README: all listed values are machine-learned estimates of what the stated method would give and should not be cited as calculations or measurements. Some random noise has been added.

If estimated HSE06 is used for a Na-on-Ti substitution complexed with a Ni-on-Ti substitution in anatase TiO₂, the resulting binding energy for neutral defects (positive if bound) is about 0.06 eV.
Evaluating the neutral-pair binding energy for a complex of a single C atom replacing Se and Sn on the W sublattice at nearest-neighbour separation in ML WSe2 with estimated HSE06 gives 1.2 eV.
Question: For the Pt3Sn(111)/O-ended PdCoO2(0001) junction incorporating 3.4 atoms/nm² of Mn (remark: not checked against measurements), what is the relaxed work of separation in estimated r2SCAN? Answer: about 1.6 J/m2.
The estimated r2SCAN value of the work of separation after relaxation for Ir(001) on Ni2Si(210) with 3.2 F atoms per square nanometre trapped beneath the film (remark: not checked against measurements) is about 2.4 J/m2.
Question: For Cu(001) on Ta3N5(110) with C at 4.4 atoms per nm² between them (remark: not checked against measurements), what is the film-substrate work of separation (including relaxation, with the impurity remaining on the surface where it is more stable) in estimated r2SCAN? Answer: about 1.18 J/m2.
Going by estimated HSE06, the interstitial trapping energy (energy before capture minus energy after, neutral charge states throughout) for a single O interstitial added to a dopant-vacancy complex of composition SbV in diamond-cubic Ge (Fd-3m) should be 1.91 eV.
The estimated HSE06 value of the binding energy (positive if they attract) (between neutral defects) for an Ag_Ge-N_i pair in zincblende SiGe (ordered alloy) is 1.59 eV.
Within the estimated r2SCAN approximation, the relaxed work of separation for Ir(111) on RuO2(101) with an amount of H equivalent to 0.20 ML trapped beneath the film (remark: not checked against measurements) takes the value 1.8 J/m2.
Estimated HSE06 | a S-on-N substitution neighboring an interstitial Al atom in hexagonal boron nitride | E<sub>b</sub> for neutral pair from neutral constituents (> 0 is attractive) | 1.92 eV
In estimated HSE06, the neutral binding energy (referenced to the two isolated neutral defects, positive if pairing is favoured) associated with ML WSe2 containing the C adatom and one Pd atom in place of a host W atom as nearest neighbours is about 1.4 eV.
The value we adopt for the estimated r2SCAN segregation energy (energy change on moving the dopant from inside the semiconductor to its most stable interface site) of P occupying one Si site at the interface between Hf2Au and Si(110) (remark: an idealized interface) is about -1.58 eV.
For the binding energy (positive if they attract) (between neutral defects) for the Ta_i–Sr_Si pair in diamond cubic Si (Fd-3m, #227), the estimated HSE06 value is 2.5 eV.
